According to ML-r²SCAN, Ir1 Na1 O6 Rb2 [No. 225] has a mean electron mass of 1.25 m_e.

According to ML-r2SCAN+U, Li1 Mg1 O4 V1 [No. 82] has a mean electron mass of 5.0 m_e.

According to ML-r²SCAN, O12 Sc6 Se1 [No. 148] has a mean electron mass of 1.84 m_e.

At the ML-r2SCAN+rVV10 level, Ac3 La1 Li4 Se8 [No. 190] shows a mean electron mass of 0.62 m_e.

At the ML-r2SCAN, without spin-orbit coupling, over all directions level, CaSiN<sub>2</sub> (calcium silicon nitride) [No. 156] shows a mean electron mass of 0.39 m_e.

According to ML-r²SCAN, Cd1 Ga1 Li1 O4 Zn1 [No. 7] has a mean electron mass of 0.30 m_e.

At the ML-r2SCAN+rVV10 level, C<sub>10</sub>H<sub>10</sub>Cl<sub>2</sub>N<sub>6</sub>O<sub>2</sub>Zn [No. 11] shows a mean electron mass of 5.5 m_e.

According to ML-r2SCAN+U, Pb2CdZn3W2O12 [I41/acd] has a mean electron mass of 2.08 m_e.

According to ML-r²SCAN, Cs2 Eu1 F6 K1 [No. 225] has a mean electron mass of 28 m_e.

According to ML-r2SCAN+rVV10, CsBa4TlV2AuBr13 [R3m] has a mean electron mass of 6.0 m_e.

At the ML-r2SCAN+U level, Cu1 F6 Ru1 [No. 148] shows a mean electron mass of 5.6 m_e.

At the ML-r²SCAN level, Cs2 F6 K1 Rb3 [No. 15] shows a mean electron mass of 0.48 m_e.

According to ML-r²SCAN, Ga2RuO5 [Pc] has a mean electron mass of 4.5 m_e.

At the ML-r2SCAN+U level, RbZnCrF6 [Imma] shows a mean electron mass of 2.32 m_e.

According to ML-r²SCAN, Nb2 O7 Pr1 Rb1 [No. 74] has a mean electron mass of 0.68 m_e.

At the ML-r2SCAN+U level, Cs2 N4 Ni1 O12 [No. 9] shows a mean electron mass of 17.5 m_e.